Hg2SiTe3 (space group C2/m, no. 12), Hg on the Si site (HgSi), at the allowed chemical potentials that minimize its formation energy | ML-r²SCAN with HSE06 band edges (remark: further charges may be stable) | E_form (EF at midgap) 0.64 eV
TlBi3Si6O18 (space group P3, no. 143), substitutional Sn impurity at the Tl site (SnTl) | an ML model of the study of a defect (r²SCAN, against HSE06's band edges) (remark: further charges may be stable) | defect formation enthalpy at mid-gap EF under the growth conditions most favourable to the defect 0.10 eV
TlCuMoSe2S2 (space group C2, no. 5), Mo-site vacancy (VMo), at the allowed chemical potentials that minimize its formation energy | ML-r²SCAN+rVV10 with HSE06 band edges (remark: further charges may be stable) | E_form (EF at midgap) 2.15 eV
ordered In0.5Al0.5Sb (space group P-4m2, no. 115), substitutional Sn impurity at the Sb site (SnSb) | an ML model of the study of a defect (r²SCAN+rVV10, against HSE06's band edges) (remark: further charges may be stable) | defect formation enthalpy at mid-gap EF under the growth conditions most favourable to the defect 0.37 eV